Estimated by a model fitted to DFT

At the ML-HSE06 level, the O vacancy next to substitutional Mo on the Hf site in ferroelectric orthorhombic HfO2 (remark: shallow levels aren't counted) shows a E_C − ε(+1/0) of 2.46 eV.
At the ML-predicted HSE06 level, a Co atom at an interstitial site beside N replacing an O atom in beta-Ga2O3 (remark: shallow levels aren't counted) shows a ε(+4/+3) above the valence band maximum of 0.51 eV.